Crystal, Space group, Case, Functional, Remark, Result
amorphous Sb37As23S32Te8, -, -, ML-r2SCAN+rVV10, a learned potential made the glass, Young's modulus E 22.9 GPa
Ir8 La16 Mn1 Ni7 O48, "P-1, no. 2", -, ML-r2SCAN+U, -, shear modulus 56 GPa
Ag2 Al1 O4 Sc1, "P-3m1, no. 164", temp. 300 K, ML-r²SCAN, -, lattice thermal conductivity κ_pure of isotopically pure material 20.1 W/(m K)
ThPtSi3, I4mm, -, ML-r²SCAN, -, ħω_p 4.34 eV
Mg2PtAg2Au2, C2/m, -, ML-r²SCAN, -, enthalpy of formation -0.38 eV atom⁻¹
(001)-oriented Ca2 Si1 surface, "Pnma, no. 62", from the bulk band edges, ML-HSE, -, ionization potential (IP) 2.71 eV
"AgSbO3/CaZrxSn1−xO3 (x = 0.75) heterojunction, (001) orientation, at the in-plane lattice constant of LaAl0.5Y0.5O3", -, -, an ML model of a dielectric-dependent hybrid+SOC, this method failed a lab check, conduction-band offset (CaZr0.75Sn0.25O3 minus AgSbO3) 3.95 eV
(001)-oriented Al2 Ga1 Zr1 surface, "Pmma, no. 51", -, "ML-BEEF-vdW, on RPBE's structures", -, BEEF-vdW hydrogen adsorption energy E_ads 0.08 eV